* amorphous Zr₀.₄₃Al₀.₄₁Sr₀.₁₆O₁.₀₅₂N₀.₃₈₉: ML-r2SCAN+rVV10 (remark: a learned potential made the glass) formation energy per atom -2.86 eV per atom
* amorphous La69Zr31 oxynitride with 10% N: ML-r2SCAN+rVV10 (remark: a learned potential made the glass) formation energy per atom -3.48 eV per atom
* amorphous (TiO₂)₀.₅₈₇(Ga₂O₃)₀.₂₅(SiO₂)₀.₁₆₃: ML-r2SCAN+rVV10 (remark: a learned potential made the glass) formation energy per atom -2.77 eV per atom
* amorphous (SiO₂)₀.₈₂₄(Al₂O₃)₀.₁₀₆(P₂O₅)₀.₀₇₁: ML-r2SCAN+rVV10 (remark: a learned potential made the glass) formation energy per atom -2.91 eV per atom
* amorphous Co₆₂Zr₁₂Si₂₆: ML-r2SCAN (remark: a learned potential made the glass) formation energy per atom -0.26 eV per atom
* amorphous (Al₂O₃)₀.₈₉₃(La₂O₃)₀.₀₄₉(SiO₂)₀.₀₅₈: ML-r2SCAN+rVV10 (remark: a learned potential made the glass) formation energy per atom -3.25 eV per atom
* amorphous Fe₆₀Ta₅B₃₅: ML-r2SCAN (remark: a learned potential made the glass) formation energy per atom -0.04 eV per atom
* amorphous (SiO₂)₀.₇₆(ZnO)₀.₂₄: ML-r2SCAN+rVV10 (remark: a learned potential made the glass) formation energy per atom -2.70 eV per atom
* amorphous Co₆₇Ta₂₀Fe₁₃: ML-r2SCAN (remark: a learned potential made the glass) formation energy per atom 0.06 eV per atom
* amorphous Fe82Ta18 oxide: ML-r2SCAN+rVV10 (remark: a learned potential made the glass) formation energy per atom -2.29 eV per atom
* amorphous B₉C₇₅H₁₆ (at.%, mass density 1.626 g cm⁻³): ML-r2SCAN+rVV10 (remark: a learned potential made the glass) formation energy per atom 0.38 eV per atom
* amorphous Si₆₁Se₃₆S₃: ML-r2SCAN+rVV10 (remark: a learned potential made the glass) formation energy per atom -0.15 eV per atom